These calculated values have been blurred a little, so none is exact.

For Zr replacing Al complexed with Ge replacing Al in α-alumina (R-3c), approximate r2SCAN meta-GGA gives the (2-/-) level relative to the valence band maximum as 5.98 eV.
The predicted (0/+) level relative to the valence band maximum for B replacing Si complexed with Al replacing Si in beta-silicon nitride (P6_3/m) (remark: the host may rearrange around Al_Si–B_Si(+1)), using approximate HSE06 hybrid DFT, is about 0.08 eV.
[approximate HSE06 hybrid DFT] The (+/2+) level relative to the valence band maximum for an In vacancy complexed with F replacing O in bixbyite indium oxide (Ia-3) (remark: the host may rearrange around F_O–v_In(+2); the host may rearrange around F_O–v_In(+1)) is about 0.51 eV.
Evaluating the (2+/4+) level relative to the valence band maximum for Si on Zn's site next to Sn on Zn's site in wurtzite ZnO (P63mc) (remark: Si_Zn–Sn_Zn(+4) may not be converged) with approximate r2SCAN meta-GGA gives 0.5 eV.
